Estimated by a model fitted to DFT

- α-Al2O3 (space group R-3c), C on Al's site next to interstitial Co: ML-hybrid DFT (HSE06) (remark: shallow levels aren't counted) (+1/+2) CTL above the VBM 3.98 eV
- zinc-blende GaP (space group F-43m), Se on P's site next to interstitial H: ML-estimated hybrid DFT (HSE06) association energy ((Se_P–H_i)[0] from Se_P[+1] + H_i[-1], > 0 is attractive) 0.8 eV
- baddeleyite-type hafnium dioxide, Na substituting for Hf paired with S substituting for O: ML-estimated hybrid DFT (HSE06) association energy ((Na_Hf–S_O)[+1] from Na_Hf[-1] + S_O[+2], > 0 is attractive) 4.21 eV
- bixbyite indium sesquioxide (space group #206), Ag substituting for In paired with Y substituting for In: ML-predicted hybrid DFT (HSE06) association energy ((Ag_In–Y_In)[-1] from Ag_In[-1] + Y_In[0], > 0 is attractive) 0.13 eV
- diamond cubic elemental silicon (space group #227), vacancy paired with Mn in an interstitial position: ML-estimated hybrid DFT (HSE06) (remark: shallow levels aren't counted) (0/+1) CTL above the VBM 0.36 eV
- wurtzite BeO (space group P63mc), Br on O's site next to Ga on Be's site: ML-estimated hybrid DFT (HSE06) (remark: shallow levels aren't counted) (-4/-2) CTL above the VBM 9.45 eV
- fluorite-type calcium difluoride (space group #225), Si diffusing interstitially, 2+ charge state: ML-DFT (r2SCAN) migration barrier 1.72 eV
- wurtzite gallium(III) nitride, Na substituting for Ga paired with O substituting for N: ML-predicted hybrid DFT (HSE06) (remark: shallow levels aren't counted) (-1/0) CTL above the VBM 0.69 eV
- zinc-blende GaAs (space group F-43m), Fe on Ga's site next to Re on Ga's site: ML-estimated hybrid DFT (HSE06) association energy ((Fe_Ga–Re_Ga)[+1] from Fe_Ga[0] + Re_Ga[+1], > 0 is attractive) 0.41 eV
- molybdenite (molybdenum(IV) sulfide) (space group #194), Sn substituting for Mo paired with Co in an interstitial position: ML-predicted hybrid DFT (HSE06) association energy ((Sn_Mo–Co_i)[0] from Sn_Mo[-1] + Co_i[+1], > 0 is attractive) 0.59 eV
- zircon-type ZrSiO4 (space group #141), As diffusing interstitially, 1- charge state: ML-predicted hybrid DFT (HSE06) migration barrier 0.66 eV
- sinoite (disilicon dinitride oxide), Cl substituting for O paired with a vacant Si site: ML-predicted hybrid DFT (HSE06) (remark: shallow levels aren't counted) (-1/0) CTL above the VBM 2.59 eV
- h-boron nitride, Be substituting for B paired with In substituting for B: ML-hybrid DFT (HSE06) (remark: shallow levels aren't counted) (0/+1) CTL above the VBM 0.43 eV
- 4H-carborundum (space group #186), Hf diffusing interstitially, 2+ charge state: ML-estimated DFT (r2SCAN) migration barrier 2.1 eV
- beta-gallia (space group #12), B substituting for Ga paired with Cr in an interstitial position: ML-estimated hybrid DFT (HSE06) association energy (Fermi level at the conduction band minimum, > 0 is attractive) 0.77 eV
- rutile SnO2 (space group P42/mnm), Al on Sn's site next to S on O's site: ML-estimated hybrid DFT (HSE06) (remark: shallow levels aren't counted) (+1/+3) CTL above the VBM 1.43 eV
- quartz (silicon dioxide) (space group #154), K in an interstitial position paired with an O self-interstitial: ML-hybrid DFT (HSE06) association energy (neutral defects, > 0 is attractive) 5.04 eV
- InGaZnO4 (space group P2/m), Be on In's site next to Ta on Zn's site, an ordered alloy: ML-estimated hybrid DFT (HSE06) (remark: shallow levels aren't counted) (+1/+2) CTL above the VBM 2.73 eV
- C (space group Fd-3m), B on C's site next to Si on C's site: ML-predicted hybrid DFT (HSE06) association energy ((B_C–Si_C)[-1] from B_C[-1] + Si_C[0], > 0 is attractive) -1.37 eV
- dicopper oxide (space group #224), Hf substituting for Cu paired with Cr in an interstitial position: estimated hybrid DFT (HSE06) association energy ((Hf_Cu–Cr_i)[+2] from Hf_Cu[+1] + Cr_i[+1], > 0 is attractive) -0.2 eV
- ordered Hf0.5Zr0.5O2 (space group #7), Ga substituting for Zr paired with K substituting for Hf, chemically ordered alloy: estimated hybrid DFT (HSE06) (remark: shallow levels aren't counted) (-1/0) CTL above the VBM 1.26 eV
- cubic yttrium(III) oxide (space group #206), vacant Y site paired with Li in an interstitial position: estimated hybrid DFT (HSE06) association energy ((Va_Y–Li_i)[-2] from Va_Y[-3] + Li_i[+1], > 0 is attractive) 2.41 eV
- rutile germanium oxide, O antisite on the Ge site paired with a vacant Ge site: ML-hybrid DFT (HSE06) (remark: shallow levels aren't counted) (-2/-1) CTL above the VBM 1.49 eV
- diamond-cubic germanium (space group #227), Be in an interstitial position paired with H in an interstitial position: ML-hybrid DFT (HSE06) association energy (Fermi level at the valence band maximum, > 0 is attractive) 0.98 eV